Approximate values from a learned model for real and hypothetical materials (not first-principles results).

When the interface between ReSi and ZnO (0001) is calculated with ML-r2SCAN with HSE06 band edges (remark: this method failed a lab check), the electron barrier is -0.76 eV.